# Machine-learning estimates for materials that may not exist

When Ru₅NbSc₆ [Immm] is calculated with ML-r²SCAN, the modulus of elasticity in shear is 55 GPa. We ran ML-r²SCAN+rVV10 on Ta₃Sc₄B₉C₄ [Ccce] and found that its modulus of elasticity in shear is 209 GPa. When Sn3NbO6 [Ibca] is calculated with ML-r²SCAN+U, the modulus of elasticity in shear is 35.0 GPa. We ran ML-r²SCAN+rVV10 on Cr₆Nb₄Cs₃Te₁₂Se₆ [P6/mmm] and found that its modulus of elasticity in shear is 16.0 GPa. When Au₃AgCd₃Mg₁₁La₃ [P2₁/m] is calculated with ML-r²SCAN, the modulus of elasticity in shear is 22.8 GPa. We ran ML-r²SCAN on Ga₄PtNi [P2/m] and found that its modulus of elasticity in shear is 37.4 GPa. When ZnMoO3F2 [P21/m] is calculated with ML-r²SCAN, the modulus of elasticity in shear is 37.7 GPa. We ran ML-r²SCAN on ZnCdSn2N4 [I-4] and found that its modulus of elasticity in shear is 57 GPa.